ML-DFT-r2SCAN predicts that crystalline TiNbC2 on top of ZrO2 (remark: a learned potential made the glass; this method failed a lab check) has an eWF of 4.07 eV. ML-DFT-r2SCAN gives crystalline Ni3Al on top of HfSiO4, interfacial oxygen 2 nm⁻² (remark: a learned potential made the glass; this method failed a lab check) an eWF of 5.01 eV. ML-DFT-r2SCAN gives ZrTc on top of HfO2 (remark: a learned potential made the glass; this method failed a lab check) an eWF of 3.64 eV. ML-DFT-r2SCAN predicts that La3Au on amorphous HfO2 with 7 O/nm² between them (remark: a learned potential made the glass; this method failed a lab check) has an eWF of 3.36 eV. ML-DFT-r2SCAN predicts that crystalline Re3W on top of HfO2, interfacial oxygen 7 nm⁻² (remark: a learned potential made the glass; this method failed a lab check) has an eWF of 4.80 eV. ML-DFT-r2SCAN gives TaZn on top of SiO2 (remark: a learned potential made the glass; this method failed a lab check) an eWF of 4.03 eV. ML-DFT-r2SCAN predicts that crystalline Cu on top of ZrO2 (remark: a learned potential made the glass; this method failed a lab check) has an eWF of 4.18 eV. ML-DFT-r2SCAN gives W3N on top of SiO2 (remark: a learned potential made the glass; this method failed a lab check) an eWF of 4.22 eV.